Properties predicted by machine learning for materials that may not exist.

ML-HSE06+SOC run on In0.1875Al0.75Ga0.0625N/Mg0.0625Zn0.9375O on GaN(10−10) (remark: this method failed a lab check) finished: valence band discontinuity ΔE_v (positive if higher in In0.1875Al0.75Ga0.0625N) = -0.3 eV
ML-HSE06+SOC run on interface of Ga0.9375In0.0625P with Al0.4375In0.5625P grown on GaAs(001) (remark: this method failed a lab check) finished: valence band discontinuity ΔE_v (positive if higher in In0.0625Ga0.9375P) = 0.4 eV
ML-HSE06+SOC run on interface of magnesium selenide with zinc selenide grown on GaAs(110) (remark: this method failed a lab check) finished: valence band discontinuity ΔE_v (positive if higher in MgSe) = -0.7 eV
ML-HSE06+SOC run on interface of aluminum phosphide with In0.5Ga0.5As0.625Sb0.375 grown on InAs0.4375P0.5625(001) (remark: this method failed a lab check) finished: valence band discontinuity ΔE_v (positive if higher in AlP) = -0.9 eV
ML-HSE06+SOC run on interface of Ga0.9375In0.0625As with Zn0.75Mg0.25Se0.3125Te0.6875 grown on GaAs(001) (remark: this method failed a lab check) finished: valence band discontinuity ΔE_v (positive if higher in In0.0625Ga0.9375As) = 0.1 eV
ML-HSE06+SOC run on interface of Ga0.8125Al0.1875N with zinc oxide grown on ZnO(0001) (remark: this method failed a lab check) finished: valence band discontinuity ΔE_v (positive if higher in Al0.1875Ga0.8125N) = -0.1 eV
ML-HSE06+SOC run on ZnS0.3125Te0.6875/Zn0.4375Cd0.3125Mg0.25Se0.625Te0.375 on In0.375Ga0.625P(001) (remark: this method failed a lab check) finished: valence band discontinuity ΔE_v (positive if higher in ZnS0.3125Te0.6875) = 0.3 eV
ML-HSE06+SOC run on interface of In0.5Al0.25Ga0.25As with In0.125Al0.25Ga0.625As grown on InP(001) (remark: this method failed a lab check) finished: valence band discontinuity ΔE_v (positive if higher in In0.5Al0.25Ga0.25As) = -0.1 eV
ML-HSE06+SOC run on interface of Al0.8125In0.1875N with Zn0.625Mg0.375O grown on Al0.1875Ga0.8125N(0001) (remark: this method failed a lab check) finished: valence band discontinuity ΔE_v (positive if higher in In0.1875Al0.8125N) = -0.1 eV
ML-HSE06+SOC run on In0.25Ga0.75As0.875Sb0.125/In0.5625Al0.4375As0.3125Sb0.6875 on InP(001) (remark: this method failed a lab check) finished: valence band discontinuity ΔE_v (positive if higher in In0.25Ga0.75As0.875Sb0.125) = -0.4 eV
ML-HSE06+SOC run on interface of AlSb0.5P0.5 with In0.4375Al0.1875Ga0.375As grown on InP(001) (remark: this method failed a lab check) finished: valence band discontinuity ΔE_v (positive if higher in AlP0.5Sb0.5) = 0.0 eV
ML-HSE06+SOC run on interface of Ge0.875Si0.125 with Ge0.5Si0.5 grown on Si(110) (remark: this method failed a lab check) finished: valence band discontinuity ΔE_v (positive if higher in Si0.125Ge0.875) = 0.4 eV